Estimated by a model fitted to DFT

[ML-hybrid DFT (HSE06)] polar orthorhombic hafnium(IV) oxide [Pca21], defect pair of Ba at the Hf position and Mg at the Hf position: Eb (positive = bound) for Fermi level at the host's own trapped hole's level = 0.97 eV
[estimated hybrid DFT (HSE06)] wurtzite GaN [P63mc], Hf on Ga's site next to Y on Ga's site: Eb (positive = bound) for neutral defects = 0.07 eV